ML-r²SCAN gives Ta8N [P42/mnm, No. 136] a ratio of bulk modulus to shear modulus of 2.86.
ML-r²SCAN gives HfCaBaO4 [I4mm, No. 107] a mean atomic volume of 15.3 A^3/atom.